Crystal  Symmetry  Case  Method  Remark  Transition level above valence band (+1/0) [eV]
AgAlTeSe  No. 9  substitutional Ho impurity at the Ag site  ML-r2SCAN+rVV10 with HSE06 band edges  further charges may be stable; 4f levels left out  1.70
scandium aluminum oxide (ScAlO3)  Pnma, no. 62  chlorine incorporated on the oxygen sublattice (Cl_O)  ML-r2SCAN with HSE06 band edges  further charges may be stable  5.85
SrCuSF  P4/nmm, no. 129  fluorine-site vacancy (V_F)  ML-r2SCAN with HSE06 band edges  further charges may be stable  2.08
zinc tin oxide (ZnSnO3)  R3c, no. 161  antimony incorporated on the tin sublattice (Sb_Sn)  ML-HSE06  further charges may be stable  3.18
barium oxide (BaO)  P63/mmc, no. 194  lanthanum incorporated on the barium sublattice (La_Ba)  ML-r2SCAN with HSE06 band edges  further charges may be stable  3.77
bismuth lutetium oxide (Bi3Lu5O12)  P-3, no. 147  thulium incorporated on the lutetium sublattice (Tm_Lu)  ML-r2SCAN with HSE06 band edges  further charges may be stable; 4f levels left out  0.53
potassium thorium molybdenum oxide (K4ThMo4O16)  C2/c, no. 15  molybdenum antisite on the thorium site (Mo_Th)  ML-HSE06  further charges may be stable  2.93
La2O2(O2)  C2/m, no. 12  chlorine incorporated on the oxygen sublattice (Cl_O)  ML-r2SCAN with HSE06 band edges  further charges may be stable  1.98
CaAs2Se4  C2/c  Ca on As's site  ML-r2SCAN with HSE06 band edges  further charges may be stable  0.30
K3PaSi2O8  P-3m1  O vacancy  ML-r2SCAN with HSE06 band edges  further charges may be stable  3.14
MoSeS  P63mc, no. 186  fluorine incorporated on the sulfur sublattice (F_S)  ML-HSE06  further charges may be stable  0.53
silver beryllium gallium sulfide (AgBe2GaS4)  I-42m, no. 121  yttrium incorporated on the silver sublattice (Y_Ag)  ML-HSE06  further charges may be stable  2.54
magnesium zinc oxide (MgZn2O3)  Imm2, no. 44  fluorine incorporated on the oxygen sublattice (F_O)  ML-HSE06  further charges may be stable  3.21
Ca2TaN3  C2/c  interstitial N  ML-r2SCAN with HSE06 band edges  further charges may be stable  0.90
ZnGeS3  C2/m  Sb on Ge's site  ML-HSE06  further charges may be stable  1.37
Nb2Ca3Te8  Pbam  Te vacancy  ML-DD-RSH-CAM  further charges may be stable  0.62